According to ML-r2SCAN+rVV10 with HSE06 band edges, the Zr5Al3C (10-10) (P63/mcm)/Sr2TiO4 (001) (I4/mmm) interface (remark: this method failed a lab check) has a Φ_Bn of -0.09 eV.